# Output of a DFT surrogate for possibly hypothetical materials

[ML-r²SCAN+rVV10] As (R-3m), dilute limit of Mg doping: heat of solution from its element = -0.2 eV
[ML-DFT-r2SCAN] Sc8TaGa7Ru4 (P-3): estimated band gap = 0.0 eV
[ML-r²SCAN+rVV10] Pd2GeS6 (C2/m): hole mass = 1.0 m_e
[ML-DFT-r2SCAN] Li16Cd8Si7GeTe32 (Cm): electronic permittivity by r2SCAN = 6.3
[ML-DFT-r2SCAN] crystalline CuNb/amorphous HfO2 interface (remark: a learned potential made the glass): unrelaxed work of separation = 2.9 J/m²
[ML-DFT-r2SCAN] Bi4VZn3 (P4/mmm): plasma frequency = 3.7 eV
[ML-DFT-r2SCAN] ordered Ba0.75Sr0.05Ca0.2 (P4/mmm), (201) surface: surface energy = 0.3 J/m2
[ML-HSE06, on the structure from r²SCANh] Sc3GaN4 (I4mm): electronic permittivity in HSE06 = 7.8
[ML-DFT-r2SCAN] Y2WB2 (Cmmm), (110) surface: work function = 3.0 eV
[ML-DFT-r2SCAN] Cr3Si/AlP(110) interface: interface energy = 2.1 J/m²
[ML-DFT-HSE06] Ca3ZnO4 (Pmmm), C on the O site (CO) (remark: further charges may be stable): transition level above valence band (+1/0) = 2.3 eV
[ML-r²SCAN+rVV10 with HSE06 band edges] Cu2ZnSiS4(010) [Pmn2_1]/Ac2O3(0001) [P-3m1] stack: valence offset (film less substrate) = 1.0 eV
[ML-DFT-r2SCAN] PbP2O6 (P21/c): static dielectric constant = 12
[ML-DFT-r2SCAN] Li15Mg4Zr5In6Ru18 (Amm2), (010) surface: surface energy = 0.8 J/m2
[ML-r²SCAN+rVV10 with HSE06 band edges] Ni(111) deposited on LiYF4(112): electron barrier = 4.2 eV
[ML-r²SCAN+rVV10] 1L PtSe2 in contact with AuIn2(111): unrelaxed work of separation = 0.6 J/m²
[ML-r²SCAN+rVV10] SnBi2Te (P4/mmm): shear modulus = 21 GPa
[ML-DFT-HSE06] Mg2ZnCl6 (P-31m): estimated band gap = 6.1 eV
[ML-DFT-r2SCAN] crystalline HfMoC2/amorphous HfO2 interface, interfacial oxygen 7 nm⁻² (remark: a learned potential made the glass): unrelaxed work of separation = 3.1 J/m²
[ML-DFT-r2SCAN] Zr3Mo2C15 (Cmcm): bulk modulus = 204 GPa
[ML-r²SCAN+rVV10] SrFe4O7 (C2/c), (111) surface: ionization potential = 5.2 eV
[ML-r²SCAN+U] Y4Ga2Fe3WO16 (P2_1/c), calculated at 300 K: isotopically pure lattice thermal conductivity = 4 W/(m K)
[ML-BEEF-vdW, on RPBE's structures] Nb3MnN4 (Cmmm), (201) surface: adsorption energy of O by BEEF-vdW = -0.8 eV
[ML-DFT-r2SCAN] BaTa2O6 (P-31m), (10-11) surface: adsorption energy of F by r2SCAN = 1.3 eV
[ML-DFT-r2SCAN] MgLuIrO6 (Cmcm): bulk modulus = 138 GPa
[ML-r²SCAN+rVV10] amorphous Ta0.38Al0.37Hf0.16Si0.09O2.005 (remark: a learned potential made the glass): Young's modulus = 111 GPa
[ML-DFT-r2SCAN] La2SbSn (Fm-3m): bulk modulus = 54 GPa
[ML-r²SCAN+rVV10] Ni(111) deposited on PtSi(111) (remark: this method failed a lab check): work of separation = 3.5 J/m²
[ML-r²SCAN+rVV10] Tl2MnP2S6 (P2_1/c), calculated at 300 K: isotopically pure lattice thermal conductivity = 0.5 W/(m K)
[ML-r²SCAN+rVV10] Pb2P2Te4Se (P-3m1): mean lattice thermal conductivity with one isotope of each element at 300 K by the Boltzmann equation in r2SCAN = 0.8 W/(m K)
[ML-DFT-r2SCAN] Al15Ge16SbO48 (P312): electronic permittivity = 3.5
[ML-DFT-HSE06] K2Li8Ca7B54F8 (P4mm): estimated band gap = 0.1 eV